Task: estimate the ML-DFT-r2SCAN result for triclinic Cs2Pd(WO4)2 in P-1.
Answer: phonon free energy at 1000 K -304 meV per atom

Task: estimate the ML-DFT-r2SCAN result for orthorhombic Ca3TmRh8 in Cmmm.
Answer: total solar absorptance of an opaque surface 31.0 %

Task: estimate the ML-DFT-HSE06 result for SiP2 in Pnma.
Answer: optical reflectivity at photon energies below Eg 0.229

Task: estimate the ML-DFT-r2SCAN result for monoclinic K2PdPb3F12 in Pc.
Answer: estimated bandgap volume deformation potential αV 1.06 eV

Task: estimate the ML-r²SCAN with HSE06 band edges result for a Zr3In/GaN(10-10) Schottky contact (remark: this method failed a lab check).
Answer: p-type barrier height 2.50 eV

Q: What does ML-DFT-r2SCAN give for orthorhombic Zr3Nb3Rh2 in Pmm2?
A: The interband contribution to ε2 at 5 eV is 11.7.

Task: estimate the ML-DFT-r2SCAN result for monoclinic Sr3RhC4 in C2/m.
Answer: best-axis ρλ 23.0 ×10⁻¹⁶ Ω m²

Q: What does ML-r²SCAN+rVV10 give for α-Pt2Si(101)/hexagonal MoSe2(0001)?
A: The interface dipole is 0.43 eV.

Q: What does ML-r²SCAN shifted to the HSE06 gap give for orthorhombic Sr2MnSe3F2 in Pnma?
A: The refractive index at 589 nm is 2.06.

Q: What does ML-DFT-r2SCAN give for monoclinic DyScSi4W3 in P2_1/c?
A: The elastic stiffness constant C44 is 116.8 GPa.

Task: estimate the ML-DFT-r2SCAN result for orthorhombic NbMg13 in Amm2.
Answer: volume per atom 22.0 Å³/atom

Q: What does ML-DFT-r2SCAN give for trigonal BaCo20Ni3B6C8 in P3m1?
A: The total solar absorptance of an opaque surface is 44.1 %.

Task: estimate the ML-DFT-r2SCAN result for tetragonal PtOS in P4/nmm.
Answer: modulus of elasticity in tension 112 GPa

Q: What does ML-DFT-r2SCAN give for orthorhombic Mg8Ag2Ga in Immm?
A: The hyperbolic window width is 0.000 eV.

Q: What does ML-r²SCAN + spin-orbit coupling give for orthorhombic NaInP2Se6 in Fdd2?
A: The valence-band spin-splitting constant is 0.1802 eV Å.

Task: estimate the ML-DFT-r2SCAN result for triclinic Pd5In2Ga in P1.
Answer: volume-specific absorption cross-section σ_abs/V of a small sphere in H₂O (700–1350 nm) 4.90 μm²/μm³

Q: What does ML-r²SCAN+rVV10 and r²SCAN give for orthorhombic Ca2BiInSe5 in Cmc2_1?
A: The maximum longitudinal piezoelectric voltage coefficient g33* is 67 mV m/N.

Q: What does ML-r²SCAN+U and PBEsol+U give for orthorhombic CoHf2O5 in Cmcm?
A: The refr. index is 2.08.

Q: What does ML-r²SCAN+rVV10 give for rhombohedral BaMo4Se10 in R3m?
A: The phonon free energy at 50 K is 32.8 meV per atom.

Task: estimate the ML-r²SCAN + spin-orbit coupling result for tetragonal ordered Sr0.5Ca0.5WO4 in I-4m2.
Answer: SOC-induced conduction-band spin splitting 0.0 meV

Task: estimate the ML-r²SCAN+rVV10 result for tetragonal AgZn2AlTe4 in I-42m.
Answer: elastic stiffness constant C66 28.8 GPa

Task: estimate the ML-DFT-r2SCAN result for BaBiAsO6 in P312.
Answer: Pugh's ratio B/G 2.39

Q: What does ML-r²SCAN+rVV10 give for rhombohedral CeP2Te6 in R3 (at T = 300 K)?
A: The four-phonon scattering as a percentage of all scattering of heat-carrying phonons is 10.5.

Task: estimate the ML-r²SCAN+rVV10 and r²SCAN result for Ag2CdGeTe2Se2 in Fmm2.
Answer: highest thickness coupling coefficient k_t² 0.36 %

Task: estimate the ML-DFT-r2SCAN result for orthorhombic CaSeCd2 in Pnma.
Answer: bare Drude plasma energy 2.43 eV

Q: What does ML-DFT-r2SCAN give for trigonal Ti3V3Ga2Mo2C4 in P3m1?
A: The Pugh's ratio B/G is 1.48.

Task: estimate the ML-r²SCAN+rVV10 result for body-centered tetragonal In(001)/corundum-type Mg4Nb2O9(0001).
Answer: interface dipole 0.97 eV

Q: What does ML-DFT-r2SCAN give for triclinic Mg2AuGa in P1?
A: The longitudinal speed of sound is 3.86 km/s.

Task: estimate the ML-r²SCAN + spin-orbit coupling result for monoclinic K3Al8As2P3O26 in Cm.
Answer: SOC-induced conduction-band spin splitting 0.0 meV

Q: What does ML-r²SCAN+rVV10 give for hexagonal MoSe2(0001)/rhombohedral KLuS2(0001)?
A: The minimum interfacial distance is 3.42 Å.

Task: estimate the ML-r²SCAN+D4 result for Li14Ni5B10C10 in R-3m.
Answer: density of states at the Fermi energy 0.147 per eV per atom

Task: estimate the ML-DFT-r2SCAN result for orthorhombic BaMg3Au2 in Cmcm.
Answer: density of states at the Fermi energy 0.496 per eV per atom